1. orthorhombic Ni$_{4}$RuLa in Cmmm, #65: ML-r2SCAN modulus of rigidity 65 GPa
2. ScCu3 in Pm-3m, (110) surface: ML-r2SCAN work function Φ 3.83 eV
3. a-HfO$_{2}$ covered by Ca$_{3}$Zn: ML-r2SCAN (remark: a learned potential made the glass; this method failed a lab check) WF_eff 3.23 eV
4. tetragonal Zn$_{12}$Ta in I4/mmm, #139: ML-r2SCAN intraband plasma frequency 4.89 eV
5. AlGaN$_{2}$(000$\bar{1}$)/La$_{2}$Sn$_{5}$ interface: ML-r²SCAN with HSE06 band edges (remark: this method failed a lab check) Schottky barrier height for electrons 2.36 eV
6. Dy2Al12Sn3Sb8Te9 in I-42m, (110) surface: ML-r²SCAN+rVV10 E$_{surf}$ 0.66 J m-2
7. orthorhombic Cu$_{2}$ScZrY$_{2}$ in Pnma, #62: ML-r2SCAN intrinsic resistivity at 300 K 148 μΩ cm
8. tetragonal BaKAs in P4/nmm, #129, (001) face: ML-r2SCAN VBM depth below vacuum 2.11 eV